Formula & Method & Remark & Electron Schottky barrier [eV] \\
\hline
PtSn4 on Ga2AsP(110) & ML-r2SCAN with HSE06 band edges & this method failed a lab check & 1.2 \\
Ag3Sn/Si (001) contact & ML-r2SCAN with HSE06 band edges & this method failed a lab check & 0.6 \\
WRh3/diamond (001) contact & ML-r2SCAN with HSE06 band edges & this method failed a lab check & 4.4 \\
PtAl2 on c-BN(001) & ML-r2SCAN with HSE06 band edges & this method failed a lab check & 2.9 \\
Pt5Ga3/CdS (0001) contact & ML-r2SCAN with HSE06 band edges & this method failed a lab check & 0.4 \\
SrVO3/GaAs (001) contact & ML-r2SCAN with HSE06 band edges & this method failed a lab check & 0.8 \\
Mo2B/ZnO (10-10) contact & ML-r2SCAN with HSE06 band edges & this method failed a lab check & 0.0 \\
Ni3Si/In2AsP (001) contact & ML-r2SCAN with HSE06 band edges & this method failed a lab check & 0.0 \\
La4Rh3/diamond (001) contact & ML-r2SCAN with HSE06 band edges & this method failed a lab check & 4.3 \\
YRh2/Si (111) contact & ML-r2SCAN with HSE06 band edges & this method failed a lab check & 0.5 \\
Rh3Se8/6H-SiC (000-1) contact & ML-r2SCAN with HSE06 band edges & this method failed a lab check & 1.5 \\
LaNi3 on c-BN(110) & ML-r2SCAN with HSE06 band edges & this method failed a lab check & 2.3 \\